Values estimated by a neural network for real and hypothetical materials (not first-principles results):

[ML-r2SCAN with hybrid band edges] a-LuO1.29N0.14 on a SiGe substrate (remark: a learned potential made the glass; this method failed a lab check): electron barrier = 1.90 eV
[ML-r2SCAN+rVV10 with HSE06 band edges] Bi2Te3(0001)/RbLaO2(0001), lattice match 3: valence offset (film less substrate) = -0.37 eV
[ML-r²SCAN] Ba8N [I4/mmm, No. 139], neutral barium vacancy (V_Ba), Ba-rich limit: formation energy = 0.73 eV
[ML-r²SCAN] MgFeGe [P-62m, No. 189], Ge–Mg exchange defect, charge: 0: energy to exchange two nearby atoms = 1.47 eV
[ML-r2SCAN+rVV10] non-crystalline Al0.56Zn0.44O1.28 (remark: a learned potential made the glass): density = 4.00 g/cm³
[ML-r²SCAN] Mg8In16Ir21Rh3 [P4/mmm, No. 123]: bulk modulus = 184 GPa
[ML-HSE06 + spin-orbit coupling] In0.625Al0.375As/Hg0.25Zn0.125Mg0.625Se on InP(001) (remark: this method failed a lab check): electron barrier from the first layer into the second = -0.06 eV
[ML-r2SCAN+rVV10 with HSE06 band edges] MgAl2C2(0001)/t-ZrO2(101): valence offset (film less substrate) = 3.64 eV
[ML-r2SCAN+rVV10] amorphous 65.2SiO2·26.1ZnO·6P2O5·2.7La2O3 (remark: a learned potential made the glass): formation energy = -2.70 eV/atom
[ML-r2SCAN+rVV10] H12C7SO [P21, No. 4]: shear modulus = 5.2 GPa
[ML-r2SCAN+rVV10] AgBi5O8 [F-43m, No. 216] (remark: without LO-TO splitting): highest zone-center phonon = 607 cm⁻¹
[ML-r2SCAN+rVV10] P63/mmc Ti(10-11) on P4/mmm Ba2Nb5O9(001) (remark: this method failed a lab check): work of separation = 2.92 J/m²